Predictions of a model fitted to DFT for real and hypothetical materials:

With ML-r2SCAN+rVV10, we obtain for AgCa2Br5 (C2/c) an electron density of states mass of 0.39 m_e.

With ML-r2SCAN, we obtain for Na3Sb2ScS6 (C2/m) an electron density of states mass of 1.46 m_e.

With ML-r2SCAN+U+rVV10, we obtain for CsMnRhCl6 (P312) an electron density of states mass of 8.9 m_e.

With ML-r2SCAN, we obtain for K3(PO4)2 (P2_1/c) an electron density of states mass of 16.3 m_e.

With ML-r2SCAN+rVV10, we obtain for RbRhThTe3 (Cmcm) an electron density of states mass of 2.7 m_e.

Calculations on KLiMg3CrFe6O22 (C2) with ML-r2SCAN yield an electron density of states mass of 9.0 m_e.

Calculations on Cd2Zn3I8 (P2_1/m) with ML-r2SCAN+rVV10 yield an electron density of states mass of 0.56 m_e.

Calculations on Rb2MoO2S2 (C2/c) with ML-r2SCAN+rVV10 yield an electron density of states mass of 3.4 m_e.

With ML-r2SCAN+rVV10, we obtain for C4H10CaN2O10 (C2/c) an electron density of states mass of 8.1 m_e.

With ML-r2SCAN, we obtain for Ca2Ti2SnO8 (C2/m) an electron density of states mass of 3.9 m_e.

With ML-r2SCAN+rVV10, we obtain for Hg3Se2IF (C2/m) an electron density of states mass of 0.267 m_e.

With ML-r2SCAN, we obtain for Sm2Y4Si3O15 (Pnma) an electron density of states mass of 0.81 m_e.

Calculations on KCeNbO5 (P21/m) with ML-r2SCAN yield an electron density of states mass of 33 m_e.

With ML-r2SCAN, we obtain for AgGeSb2IrS6 (P2) an electron density of states mass of 0.96 m_e.

Calculations on Sb2S2Se (R3m) with ML-r2SCAN+rVV10 yield an electron density of states mass of 0.51 m_e.

With ML-r2SCAN+rVV10, we obtain for (C4H10F2)(C6H6Pt2) (P-1) an electron density of states mass of 4.6 m_e.

With ML-r2SCAN, we obtain for K3Rb4LiCr4O16 (P3m1) an electron density of states mass of 17.3 m_e.

With ML-r2SCAN+rVV10, we obtain for C15H9Cl2MoO3 (P-1) an electron density of states mass of 8.2 m_e.

Calculations on FrCuPuSe3 (Cmcm) with ML-r2SCAN+rVV10 yield an electron density of states mass of 7.8 m_e.

With ML-r2SCAN+rVV10, we obtain for KSc5Se8 (C2/m) an electron density of states mass of 1.68 m_e.

With ML-r2SCAN+rVV10, we obtain for Au3InTiTe4 (P-43m) an electron density of states mass of 5.3 m_e.

With ML-r2SCAN, we obtain for AgMgScF6 (P4_2nm) an electron density of states mass of 0.68 m_e.

Calculations on Rb3CsPu2Se6 (I4/m) with ML-r2SCAN+rVV10 yield an electron density of states mass of 11.1 m_e.

Calculations on KCl (Pm-3m) with ML-r2SCAN+rVV10 yield an electron density of states mass of 0.38 m_e.

With ML-r2SCAN+U+rVV10, we obtain for Mn3BrCl7 (P1) an electron density of states mass of 5.8 m_e.

With ML-r2SCAN+rVV10, we obtain for K2SiSe3 (C2/m) an electron density of states mass of 1.17 m_e.

With ML-r2SCAN, we obtain for BaYbTi4N7 (P21) an electron density of states mass of 9.2 m_e.

Calculations on Rb2NpO4 (I4/mmm) with ML-r2SCAN yield an electron density of states mass of 7.0 m_e.

Calculations on CuCl3 (P321) with ML-HSE06 yield an electron density of states mass of 3.7 m_e.

With ML-r2SCAN, we obtain for Y4CrOS6 (Pmn2_1) an electron density of states mass of 3.8 m_e.

With ML-r2SCAN+rVV10, we obtain for CaAgScTeSe2 (Cmcm) an electron density of states mass of 1.94 m_e.

Calculations on CrNbO4 (C2/m) with ML-r2SCAN+U yield an electron density of states mass of 2.54 m_e.